A fitted model's guesses for materials that may not exist (not calculations)

| formula | space group | case | functional | remark | result |
|---|---|---|---|---|---|
| AlSbO3 | #19 | argon interstitial defect, at the chemical potential limit most favorable to the defect | ML-r2SCAN with HSE06 band edges | further charges may be stable | E_form (EF at midgap) 2.9 eV |
| Cu2CdSiTe2Se2 | Fmm2 | N on Se's site, in the growth that favours it most | ML-r2SCAN+rVV10 with HSE06 band edges | further charges may be stable | E_form (EF at midgap) 2.9 eV |
| RbNa2BO3 | #59 | magnesium atom occupying a sodium lattice site, at the chemical potential limit most favorable to the defect | ML-r2SCAN with HSE06 band edges | further charges may be stable | E_form (EF at midgap) -0.1 eV |
| LiAgI2 | #156 | phosphorus atom occupying an iodine lattice site | an ML model of the study of a defect (r2SCAN+rVV10, against HSE06's band edges) | further charges may be stable | defect formation energy E_f (EF at midgap, most favorable chemical potentials) 2.3 eV |